# Predictions of a model fitted to DFT (not simulated directly)

Paired B-on-Ni and Ni-on-B antisites in TeNi2B2N in I4/mmm, tetragonal (charge: 0) was studied in ML-r2SCAN, where its site-exchange energy for two neighboring atoms equals 3.09 eV. Paired Mn-on-S and S-on-Mn antisites in MnCs2SiS4 in Fddd, orthorhombic (charge: 0) was studied in ML-r2SCAN+rVV10, where its site-exchange energy for two neighboring atoms equals 5.22 eV. Paired Cs-on-Si and Si-on-Cs antisites in Cs4SiS4 in P4_2/nmc, tetragonal (charge: 0) was studied in ML-r2SCAN, where its site-exchange energy for two neighboring atoms equals 3.99 eV. Within ML-r2SCAN, paired Sn-on-Zn and Zn-on-Sn antisites in Ca8Zn15Ga8Sn3 intermetallic in Pca2_1, orthorhombic (charge: 0) is found to have a site-exchange energy for two neighboring atoms of 0.24 eV. Paired Ge-on-Mo and Mo-on-Ge antisites in Ge3MoN3 in P-3m1, trigonal (charge: 0) was studied in ML-r2SCAN, where its site-exchange energy for two neighboring atoms equals 3.29 eV. Within ML-r2SCAN, paired Gd-on-Cu and Cu-on-Gd antisites in CaCu5-type Cu5Gd (charge: 0) is found to have a site-exchange energy for two neighboring atoms of 2.86 eV. Within ML-r2SCAN, Li and Zr on each other's sites in Li6Zr6HBr18 in P1 (charge: 0) is found to have a site-exchange energy for two neighboring atoms of 2.14 eV. Paired Ir-on-Ga and Ga-on-Ir antisites in Sr2IrPd3Ga4 intermetallic in P-4m2, tetragonal (charge: 0) was studied in ML-r2SCAN, where its site-exchange energy for two neighboring atoms equals 0.97 eV. Paired Al-on-Cu and Cu-on-Al antisites in PdCu8Al7RbSe12O7 in I2_12_12_1, orthorhombic (charge: 0) was studied in ML-r2SCAN, where its site-exchange energy for two neighboring atoms equals 1.44 eV. Within ML-r2SCAN, paired Ge-on-Ag and Ag-on-Ge antisites in strontium silver germanide SrAgGe in Cmcm, orthorhombic (charge: 0) is found to have a site-exchange energy for two neighboring atoms of 0.64 eV. Within ML-r2SCAN, Ru and N on each other's sites in Sc3RuN in Pm-3m (charge: 0) is found to have a site-exchange energy for two neighboring atoms of 3.21 eV. Within ML-r2SCAN, Rh and In on each other's sites in La2RhIn in Pnma (charge: 0) is found to have a site-exchange energy for two neighboring atoms of 1.12 eV. Within ML-r2SCAN, paired Ti-on-Y and Y-on-Ti antisites in yttrium titanium oxide Y2TiO5 in Pnma, orthorhombic (charge: 0) is found to have a site-exchange energy for two neighboring atoms of 2.99 eV. Paired Mg-on-S and S-on-Mg antisites in potassium lutetium magnesium sulfide KLuMg6S8 in P-3m1, trigonal (charge: 0) was studied in ML-r2SCAN+rVV10, where its site-exchange energy for two neighboring atoms equals 7.99 eV. Within ML-r2SCAN, Ni and B on each other's sites in Zr2Sc2Cu3NiB in I4/mmm (charge: 0) is found to have a site-exchange energy for two neighboring atoms of 0.33 eV. Paired La-on-Al and Al-on-La antisites in LaAl5 intermetallic in Fmmm, orthorhombic (charge: 0) was studied in ML-r2SCAN, where its site-exchange energy for two neighboring atoms equals 2.65 eV. Fe and Te on each other's sites in FeTe in P4/mmm (charge: 0) was studied in ML-r2SCAN, where its site-exchange energy for two neighboring atoms equals 4.35 eV. Within ML-r2SCAN+rVV10, paired S-on-Te and Te-on-S antisites in Bi2TeS3 in P-6m2, hexagonal (charge: 0) is found to have a site-exchange energy for two neighboring atoms of -0.15 eV. Paired Pt-on-Si and Si-on-Pt antisites in Pt2Si (diplatinum silicide) in Pnma, orthorhombic (charge: 0) was studied in ML-r2SCAN, where its site-exchange energy for two neighboring atoms equals 2.77 eV. Within ML-r2SCAN, paired Cu-on-La and La-on-Cu antisites in lanthanum copper oxide La2Cu2O5 in C2/m, monoclinic (charge: 0) is found to have a site-exchange energy for two neighboring atoms of 2.31 eV. Paired Si-on-Y and Y-on-Si antisites in yttrium zinc silicide Y3Zn2Si3 in Cmcm, orthorhombic (charge: 0) was studied in ML-r2SCAN, where its site-exchange energy for two neighboring atoms equals 4.09 eV. Within ML-r2SCAN, paired Mg-on-Se and Se-on-Mg antisites in MgSe (magnesium selenide) in F-43m, cubic (charge: 0) is found to have a site-exchange energy for two neighboring atoms of 8.48 eV. Within ML-r2SCAN, paired Te-on-K and K-on-Te antisites in KRbTeO3 in P-3, trigonal (charge: 0) is found to have a site-exchange energy for two neighboring atoms of 2.84 eV. Within ML-r2SCAN, In and Ca on each other's sites in Ca3In5 in Cmcm (charge: 0) is found to have a site-exchange energy for two neighboring atoms of 1.82 eV.